Estimates, from a fitted model

Among its properties, Al0.95Ga0.05As0.5Sb0.5 has an ML-estimated band gap of 1.65 eV. Among its properties, CrB2(CdO2)6 has an ML-estimated band gap of 2.33 eV.